Surrogate-model predictions

Task: estimate the estimated r2SCAN+rVV10 result for the orthorhombic Ba₂PdF₆(100)/cubic GaSb(100) interface.
Answer: work of separation 0.97 J/m²

Q: What does estimated r2SCAN+rVV10 give for Pna21 BiInO3(110) on P-4m2 AlInAs2(001) [zincblende (100)]?
A: The work of separation is 1.12 J/m².

Q: What does estimated r2SCAN+rVV10 give for the cubic Sc₃InN(100)/tetragonal SnO(001) interface (remark: this method failed a lab check: work of separation)?
A: The work of separation is 0.82 J/m².

Task: estimate the estimated r2SCAN+rVV10 result for Cr(110) on SiC(11−20) (4H structure) (remark: this method failed its lab check).
Answer: work of separation 3.76 J/m²

Q: What does estimated r2SCAN+rVV10 give for the orthorhombic Pt₃Ge₂(100)/rhombohedral BaGeF₆(10-10) interface (remark: this method failed a lab check: work of separation)?
A: The work of separation is 0.39 J/m².

Q: What does estimated r2SCAN+rVV10 give for P63/mmc WB2(0001) on P63/mmc Sr(10-11)?
A: The work of separation is 2.41 J/m².

Q: What does estimated r2SCAN+rVV10 give for the tetragonal ZrS(001)/tetragonal BaWO₄(001) interface (remark: this method failed a lab check: work of separation)?
A: The work of separation is 0.61 J/m².

Q: What does estimated r2SCAN+rVV10 give for the tetragonal CuMnAs(100)/Td-TaIrTe₄(001) interface?
A: The work of separation is 0.88 J/m².

Q: What does estimated r2SCAN+rVV10 give for the rhombohedral Y₂C(0001)/tetragonal Ta₂Ni(110) interface?
A: The work of separation is 3.04 J/m².

Q: What does estimated r2SCAN+rVV10 give for the orthorhombic Ru₅Si₃(110)/tetragonal LaCuOS(102) interface (remark: this method failed a lab check: work of separation)?
A: The work of separation is 1.98 J/m².

Task: estimate the estimated r2SCAN+rVV10 result for the fcc Pb(100)/WC-type MoP(10-11) interface.
Answer: work of separation 1.97 J/m²

Q: What does estimated r2SCAN+rVV10 give for the tetragonal V₈N(100)/zinc-blende ZnTe(100) interface (remark: this method failed a lab check: work of separation)?
A: The work of separation is 2.27 J/m².

Q: What does estimated r2SCAN+rVV10 give for the orthorhombic PbZrO₃(001)/cubic CaS(100) interface?
A: The work of separation is 1.71 J/m².

Task: estimate the estimated r2SCAN+rVV10 result for the hexagonal Ru(10-10)/rutile RuO₂(101) interface.
Answer: work of separation 3.55 J/m²

Q: What does estimated r2SCAN+rVV10 give for the tetragonal KInTe₂(110)/tetragonal PbTiO₃(100) interface?
A: The work of separation is 0.53 J/m².

Q: What does estimated r2SCAN+rVV10 give for the CsCl-type SmRh(100)/cubic Sc₃InN(110) interface?
A: The work of separation is 3.16 J/m².